Neural-network predictions for known or invented materials (not simulated directly).

crystal & functional & remark & result \\
\hline
glassy Al2O3–TiO2–SiO2 (44.9 mol% Al2O3, 43.5 mol% TiO2, 11.6 mol% SiO2) & ML-DFT (r2SCAN) & a learned potential made the glass & predicted band gap (tail states included) 3.12 eV \\
glassy Ge31As15S54 (at.%) & ML-hybrid DFT (HSE06) & a learned potential made the glass & predicted E_gap (excl. tail states) 2.46 eV \\
glassy Si0.66Mg0.34O1.03N0.42 & ML-DFT (r2SCAN) & a learned potential made the glass & predicted band gap (tail states included) 3.44 eV \\
glassy Ga19Sb3S78 (at.%) & ML-r²SCAN+D3 & a learned potential made the glass & predicted E_gap (excl. tail states) 1.50 eV \\